Estimated by a model fitted to DFT

| Formula | Space group | System | Method | Remark | Result |
|---|---|---|---|---|---|
| α-quartz SiO2 | - | complex of Sn at a site normally held by Si and Te on the O sublattice at nearest-neighbour separation | surrogate HSE06 | - | binding energy with pair and constituents neutral 0.67 eV |
| zinc-blende SiGe | F-43m | Mn_i interstitial beside interstitial Mn, an ordered alloy | ML-predicted HSE06 | shallow levels aren't counted | (+1/0) level measured from the valence band maximum 0.77 eV |
| InGaZnO4 | P2/m | Sc on Ga's site next to Si on Zn's site, an ordered alloy | ML-HSE06 | - | equilibrium binding energy at mid-gap 0.1 eV |
| 4H-SiC | - | nearest-neighbour configuration of substitutional Al on the C site and Ti on the Si sublattice | ML-HSE06 | - | fixed-charge binding energy (q = +2) 0.73 eV |
| hexagonal GaN | - | complex of lithium at a gallium site and niobium at a gallium site | surrogate HSE06 | shallow levels aren't counted | transition level for 0/-1 relative to the VBM 3.04 eV |
| β-Ga2O3 | C2/m | complex of C on the O site and a vacancy on the Ga site | ML-HSE06 | shallow levels aren't counted | position of the +3/+1 level above the VBM 2.51 eV |
| β-Si3N4 | - | Be_Si-K_Si complex | ML-HSE06 | shallow levels aren't counted | E(-3/-4) − E_VBM 3.37 eV |
| 2H-WSe2 | P63/mmc | missing Se atom paired with interstitial Cu | ML-HSE06 | - | charge-neutral pair binding energy 1.44 eV |